Approximate values from a learned model for materials that may not exist (not first-principles results):

When Hf8V3Te2RuRh (P-4m2) is calculated with ML-r2SCAN meta-GGA, the shear modulus is 61 GPa.
We ran ML-r2SCAN meta-GGA on an isolated Si solute atom in face-centered cubic Rh and found that its heat of solution from its element is -1.57 eV.
When YIn3 on a c-BN (110) substrate is calculated with ML-r²SCAN with HSE06 band edges (remark: this method failed a lab check), the electron barrier is 2.30 eV.
When Cs3O6Sb2Y (P-3m1) is calculated with ML-HSE06 hybrid DFT, the estimated band gap is 3.83 eV.
When C12H12I3Ir2As (P-1) is calculated with ML-r²SCAN+rVV10, the shear modulus is 6.5 GPa.
When the Ge_P defect in LaP6Si2 (Cmc21) is calculated with ML-HSE06 hybrid DFT (remark: further charges may be stable), the transition level above valence band (0/-1) is 0.18 eV.
We ran ML-r2SCAN meta-GGA on an isolated La solute atom in Zr (P63/mmc) and found that its heat of solution from its element is 0.73 eV.
We ran ML-r2SCAN meta-GGA on a neutral Si vacancy in SiMg2Ag4 (I4/mmm) (Si-rich) and found that its defect formation energy is 0.55 eV.